Surrogate-model predictions:

| formula | symmetry | theory | high-frequency dielectric constant ε∞ (r2SCAN) |
|---|---|---|---|
| Ca₃Bi₂ | Pnma | ML-DFT-r2SCAN | 10.6 |
| Li₂TaYO₄ | Pmma | ML-DFT-r2SCAN | 6.01 |